Estimates for ideal, clean interfaces

crystal	functional	remark	work of separation [J/m²]
Cmmm Nb5B6(010) on I4/mmm Sm2O2Te(101)	ML-estimated r2SCAN+rVV10	this method failed a lab check: work of separation	2.1
P63/mmc Hf(10-11) on Pnma Ni2Si(001)	ML-estimated r2SCAN+rVV10	-	5.3
pyrite-type PdSb₂(100) on a tetragonal TaMoN(001) substrate	ML-estimated r2SCAN+rVV10	-	1.1
Re(0001) on W2C(111) (ζ-Fe2N structure)	ML-estimated r2SCAN+rVV10	this method has passed no lab check, and failed one on pairs that react	4.4
tetragonal ZrH₂(101) on a tetragonal Nb₅Te₄(110) substrate	ML-estimated r2SCAN+rVV10	-	1.1
3C-Ag(110) on an orthorhombic FeSe₂(101) substrate	ML-estimated r2SCAN+rVV10	this method failed a lab check: work of separation	1.2
orthorhombic Ba₂ZnBi₂(011) on a hexagonal CaIn₂P₂(0001) substrate	ML-estimated r2SCAN+rVV10	-	1.4
B2 SmRh(111) on a hexagonal WC(101̄1) substrate	ML-estimated r2SCAN+rVV10	-	3.7
rhombohedral MoB₂(011̄2) on an orthorhombic Cu₃AsS₄(010) substrate	ML-estimated r2SCAN+rVV10	this method failed a lab check: work of separation	2.5
cubic VN(100) on a NaCl-type ThP(100) substrate	ML-estimated r2SCAN+rVV10	-	1.4
I4/mmm WSi2(110) on Pmmn Cu3Al(100)	ML-estimated r2SCAN+rVV10	-	3.6
tetragonal TiAl(001) on a tetragonal Si₃Ge(210) [diamond structure (310)] substrate	ML-estimated r2SCAN+rVV10	this method failed a lab check: work of separation	3.8
orthorhombic YSi(010) on an orthorhombic Mo₂C(111) substrate	ML-estimated r2SCAN+rVV10	-	2.9
fluorite-type PtIn₂(110) on a FeB-type ZrGe(010) substrate	ML-estimated r2SCAN+rVV10	-	2.1
cubic VFeSb(100) on a tetragonal LaOF(100) substrate	ML-estimated r2SCAN+rVV10	-	1.3
cubic ScPt(110) on a chalcopyrite MgGeAs₂(001) substrate	ML-estimated r2SCAN+rVV10	this method failed a lab check: work of separation	1.9
Im-3m Ta(110) on Pnma SrHfO3(010)	ML-estimated r2SCAN+rVV10	this method failed a lab check: work of separation	1.8
orthorhombic MoGe₂(001) on a tetragonal TiGa₃(112) substrate	ML-estimated r2SCAN+rVV10	-	2.9
cubic Si(100) on a rhombohedral NaErS₂(101̄4) substrate	ML-estimated r2SCAN+rVV10	-	1.2
MoO₂(100) covered by Al₃Sc(111)	ML-estimated r2SCAN+rVV10	this method has passed no lab check, and failed one on pairs that react	2.1
face-centered cubic Ac(100) on a tetragonal FePd(001) substrate	ML-estimated r2SCAN+rVV10	-	3.1
orthorhombic HfSi₂(010) on an orthorhombic PdGe(011) substrate	ML-estimated r2SCAN+rVV10	-	2.8
tetragonal BaO₂(001) on a hexagonal ZnO(101̄0) substrate	ML-estimated r2SCAN+rVV10	-	0.8
Fd-3m HfMo2(110) on P-43m Cu3NbS4(110)	ML-estimated r2SCAN+rVV10	this method failed a lab check: work of separation	3
tetragonal TaO₂(100) on a tetragonal Nb₅Si₃(110) substrate	ML-estimated r2SCAN+rVV10	-	2.3
TiN(001) on NiSi(111) (MnP structure)	ML-estimated r2SCAN+rVV10	this method has passed no lab check, and failed one on pairs that react	2
monoclinic TaSe₃(001) on a CaFe2O4-type SrY₂O₄(001) substrate	ML-estimated r2SCAN+rVV10	this method failed a lab check: work of separation	1.1
I41md TaP(103) on P4/mbm Hf3Si2(110)	ML-estimated r2SCAN+rVV10	-	3.7
C49 HfGe₂(021) on a cubic La₂O₃(110) substrate	ML-estimated r2SCAN+rVV10	this method failed a lab check: work of separation	1
Pnma Nb2C(100) on C2/c BiVO4(110)	ML-estimated r2SCAN+rVV10	this method failed a lab check: work of separation	2.6
orthorhombic SrSi₆N₈(010) on a cubic Mg₂Sn(111) substrate	ML-estimated r2SCAN+rVV10	-	1.1
body-centered cubic W(111) on a cubic antiperovskite Na₃OCl(100) substrate	ML-estimated r2SCAN+rVV10	this method failed a lab check: work of separation	2.5